In0.4375Ga0.5625Sb/In0.5Al0.5As0.9375Sb0.0625 on GaSb(110) by ML-HSE06+SOC (remark: this method failed a lab check) => barrier height for holes going from In₀.₄₃₇₅Ga₀.₅₆₂₅Sb to In₀.₅Al₀.₅As₀.₉₃₇₅Sb₀.₀₆₂₅ 0.85 eV
Ge₀.₅Si₀.₅/Cd₀.₃₁₂₅Mg₀.₆₈₇₅S₀.₉₃₇₅Se₀.₀₆₂₅ interface, (110) orientation, at the in-plane lattice constant of Ge by ML-HSE06+SOC (remark: this method failed a lab check) => barrier height for holes going from Si₀.₅Ge₀.₅ to Cd₀.₃₁₂₅Mg₀.₆₈₇₅S₀.₉₃₇₅Se₀.₀₆₂₅ 2.30 eV
Cd₀.₅₆₂₅Zn₀.₄₃₇₅Se/Al₀.₃₁₂₅Ga₀.₆₈₇₅As₀.₉₃₇₅Sb₀.₀₆₂₅ interface, (001) orientation, at the in-plane lattice constant of InP by ML-HSE06+SOC (remark: this method failed a lab check) => barrier height for holes going from Zn₀.₄₃₇₅Cd₀.₅₆₂₅Se to Al₀.₃₁₂₅Ga₀.₆₈₇₅As₀.₉₃₇₅Sb₀.₀₆₂₅ -0.91 eV
Zn0.3125Cd0.125Mg0.5625S0.4375Se0.5625/Zn0.5625Cd0.4375Te on InP(001) by ML-HSE06+SOC (remark: this method failed a lab check) => barrier height for holes going from Zn₀.₃₁₂₅Cd₀.₁₂₅Mg₀.₅₆₂₅S₀.₄₃₇₅Se₀.₅₆₂₅ to Zn₀.₅₆₂₅Cd₀.₄₃₇₅Te -1.71 eV
Al₀.₉₃₇₅In₀.₀₆₂₅N/Mg₀.₁₂₅Cd₀.₂₅Zn₀.₆₂₅O interface, (0001) orientation, at the in-plane lattice constant of GaN by ML-HSE06+SOC (remark: this method failed a lab check) => barrier height for holes going from In₀.₀₆₂₅Al₀.₉₃₇₅N to Mg₀.₁₂₅Cd₀.₂₅Zn₀.₆₂₅O -0.59 eV
Zn0.875Cd0.125Se/AlAs0.1875P0.8125 on GaAs(001) by ML-HSE06+SOC (remark: this method failed a lab check) => barrier height for holes going from Zn₀.₈₇₅Cd₀.₁₂₅Se to AlAs₀.₁₈₇₅P₀.₈₁₂₅ -0.12 eV
In₀.₂₅Al₀.₁₂₅Ga₀.₆₂₅As/silicon interface, (110) orientation, at the in-plane lattice constant of AlAs₀.₂₅P₀.₇₅ by ML-HSE06+SOC (remark: this method failed a lab check) => barrier height for holes going from In₀.₂₅Al₀.₁₂₅Ga₀.₆₂₅As to Si 0.44 eV
Ga₀.₇₅In₀.₂₅As/Al₀.₇₅In₀.₂₅P interface, (001) orientation, at the in-plane lattice constant of InAs by ML-HSE06+SOC (remark: this method failed a lab check) => barrier height for holes going from In₀.₂₅Ga₀.₇₅As to In₀.₂₅Al₀.₇₅P 0.57 eV
Sn₀.₀₉₃₇₅Si₀.₉₀₆₂₅/Zn₀.₆₂₅Mg₀.₃₇₅S₀.₆₈₇₅Se₀.₃₁₂₅ interface, (110) orientation, at the in-plane lattice constant of GaAs by ML-HSE06+SOC (remark: this method failed a lab check) => barrier height for holes going from Si₀.₉₀₆₂₅Sn₀.₀₉₃₇₅ to Zn₀.₆₂₅Mg₀.₃₇₅S₀.₆₈₇₅Se₀.₃₁₂₅ 1.76 eV
AlSb/Al0.875Ga0.125As on In0.625Ga0.375P(001) by ML-HSE06+SOC (remark: this method failed a lab check) => barrier height for holes going from AlSb to Al₀.₈₇₅Ga₀.₁₂₅As 1.11 eV
Cd0.625Mg0.375S/Ge on Si(110) by ML-HSE06+SOC (remark: this method failed a lab check) => barrier height for holes going from Cd₀.₆₂₅Mg₀.₃₇₅S to Ge -2.28 eV
Si₀.₀₆₂₅Ge₀.₈₇₅Sn₀.₀₆₂₅/silicon interface, (001) orientation, at the in-plane lattice constant of Ge by ML-HSE06+SOC (remark: this method failed a lab check) => barrier height for holes going from Si₀.₀₆₂₅Ge₀.₈₇₅Sn₀.₀₆₂₅ to Si 0.60 eV